Estimated by a model fitted to DFT

ZrO2 (P21/c), N migration by the interstitial mechanism, monoclinic, charge +5; surrogate HSE06; migration barrier 1.53 eV
elemental silicon (Si), In interstitial migration, singly negative; ML-HSE06; migration barrier 1.07 eV